crystal; theory; remark; Young's modulus [GPa]
non-crystalline N0.61B0.14Fe0.14Zr0.11; ML-r2SCAN; "a learned potential made the glass; the modulus is about 15% above a fully relaxed glass's"; 117
non-crystalline Ta0.46Hf0.34P0.2O2.33; ML-r2SCAN+rVV10; a learned potential made the glass; 88
amorphous Sn60Ge28W12 oxide; ML-r2SCAN+rVV10; a learned potential made the glass; 91
non-crystalline Zr0.57La0.43O1.78; ML-r2SCAN+rVV10; a learned potential made the glass; 107